Machine-learning estimates, not calculations

| formula | functional | remark | interfacial work of separation [J/m2] |
|---|---|---|---|
| SrIn2P2(0001) (P6_3/mmc) on top of ZnO2H2(001) (P2_12_12_1) | ML-r2SCAN+rVV10 | - | 1.31 |
| TiN(100) (Fm-3m) on top of LaMg2(110) (Fd-3m) | ML-r2SCAN+rVV10 | - | 1.69 |
| Ca2Si(001) (Pnma) on top of CaMgC2O6(10-14) (R-3) | ML-r2SCAN+rVV10 | - | 0.89 |
| Pd7Se4(010) (P2_12_12) on top of YSi2(10-10) (P6/mmm) | ML-r2SCAN+rVV10 | - | 2.73 |
| Pd3S(001) (Cmcm) on top of PtIn2(110) (Fm-3m) | ML-r2SCAN+rVV10 | - | 2.49 |
| Mo3Si(100) (Pm-3n) on top of HoMg(110) (Pm-3m) | ML-r2SCAN+rVV10 | - | 3.06 |
| NiSi2(111) (Fm-3m) on top of SrZnO2(001) (Pnma) | ML-r2SCAN+rVV10 | this method failed a lab check: work of separation | 1.82 |
| V2AlC(0001) (P6_3/mmc) on top of Ba2PbO4(001) (I4/mmm) | ML-r2SCAN+rVV10 | this method failed a lab check: work of separation | 3.71 |
| SiGe(110) (F-43m) on top of NdOCl(001) (P4/nmm) | ML-r2SCAN+rVV10 | - | 0.35 |
| P2/c GdTaO4(010) on C2/m Ga2O3(100) | ML-r2SCAN+rVV10 | - | 0.59 |
| MoO2(001) (P4_2/mnm) on top of NaN3(01-12) (R-3m) | ML-r2SCAN+rVV10 | this method failed a lab check: work of separation | 0.83 |
| TaB2(10-11) (P6/mmm) on top of InPS4(100) (I-4) | ML-r2SCAN+rVV10 | this method failed a lab check: work of separation | 1.19 |
| Pnma Li3PO4(101) on Pnma SrHfO3(010) | ML-r2SCAN+rVV10 | - | 1.28 |
| P4/mmm TiAl(101) on P63/m Nb3S4(10-10) | ML-r2SCAN+rVV10 | - | 2.14 |
| CrO2(110) (P4_2/mnm) on top of CaCd2As2(0001) (P-3m1) | ML-r2SCAN+rVV10 | this method failed a lab check: work of separation | 1.09 |
| Ag(110) (Fm-3m) on top of Ta(111) (Im-3m) | ML-r2SCAN+rVV10 | - | 3.27 |
| Nb5Si3(100) (I4/mcm) on top of ScNi2(110) (Fd-3m) | ML-r2SCAN+rVV10 | - | 4.32 |
| LaMg3(111) (Fm-3m) on top of SrGa4(112) (I4/mmm) | ML-r2SCAN+rVV10 | - | 1.75 |
| PbF2(110) (Fm-3m) on top of AgCoO2(10-10) (P6_3/mmc) | ML-r2SCAN+rVV10 | - | 0.5 |
| FeCo(110) (Pm-3m) on top of BiOI(001) (P4/nmm) | ML-r2SCAN+rVV10 | this method failed a lab check: work of separation | 0.8 |
| RuAl(100) (Pm-3m) on top of Mo3Ge(100) (Pm-3n) | ML-r2SCAN+rVV10 | - | 5.85 |
| Cu2ZnSnS4(001) (I-4) on top of Ba4As2O(001) (I4/mmm) | ML-r2SCAN+rVV10 | - | 2.11 |
| R-3m Ti5Al2C3(0001) on P-3m1 Ta2C(10-10) | ML-r2SCAN+rVV10 | - | 5.84 |
| Pd13Te3(111) (Fd-3m) on top of RuTe2(111) (Pa-3) | ML-r2SCAN+rVV10 | this method failed a lab check: work of separation | 2.55 |
| Sc(0001) on top of C(110) (diamond type) | ML-r2SCAN+rVV10 | this method failed its lab check | 5.26 |
| Fd-3m MgCu2(100) on I4/mcm Nb5Si3(100) | ML-r2SCAN+rVV10 | - | 3.2 |
| Co(10-10) (P6_3/mmc) on top of Ag3Sn(001) (Pmmn) | ML-r2SCAN+rVV10 | - | 2.5 |
| Pnma Ir3Si4(100) on Fm-3m NbN(100) | ML-r2SCAN+rVV10 | - | 2.36 |
| Pm-3m SrTl(111) on P2/c ScTaO4(110) | ML-r2SCAN+rVV10 | this method failed a lab check: work of separation | 1.33 |
| Cr3C2(001) (Pnma) on top of Y2MoO6(100) (C2/c) | ML-r2SCAN+rVV10 | this method failed a lab check: work of separation | 2.29 |
| Bi2O2Se(103) (I4/mmm) on top of PrOCl(001) (P4/nmm) | ML-r2SCAN+rVV10 | - | 0.5 |
| PbI2(0001) (P6_3mc) on top of RbDyS2(11-20) (R-3m) | ML-r2SCAN+rVV10 | - | 0.27 |